Estimates, from a fitted model

For each compound: ML-estimated thermal expansion coefficient [10⁻⁶/K]; ML-estimated polycrystalline Young's modulus [gigapascals]; ML-estimated volume modulus [GPa]; ML-estimated Debye temperature Θ_D [kelvin]; ML-estimated thermal conductivity λ [W m⁻¹ K⁻¹]
PbSc4C4: 10.0 178 125 445 18.1
OsNd3O7: 8.3 180 140 396 2.10
NbTi6Dy9O28: 8.9 229 178 491 1.83
Mo0.17V0.83: 8.2 131 178 386 35.1
Co3Fe3Sm6B4O24: 8.0 176 166 476 2.89
WCuLiIO7: 15.3 84 59 312 1.44
RbCs3FeCl6: 29.7 20.3 17.5 157 0.59
NiSr2N2: 17.1 95 70 329 3.83
Ti2AlC0.8N0.2: 8.3 273 147 702 31.3
Sn2Li2O3: 17.7 56 35.4 303 2.23
Se0.95O0.05: 31.4 22.9 14.2 150 1.03
Ti6Si2Al: 10.2 210 127 531 15.7
AlIn2N3: 4.8 193 155 488 21.1
Os2SnMg2: 10.1 150 119 279 11.2
Au2Ge [I4/mcm]: 18.5 68 122 167 19.6
Dy3AlS6: 10.9 87 77 295 1.58